{"formula": "triclinic AuAlSn", "sg": "P1̄, no. 2", "xc": "ML-DFT-r2SCAN", "solar energy absorption of an opaque layer [%]": 30.5}
{"formula": "NaMnGa3Fe4As16", "sg": "Cmmm", "xc": "ML-DFT-r2SCAN", "dip reflectance [%]": 46.4}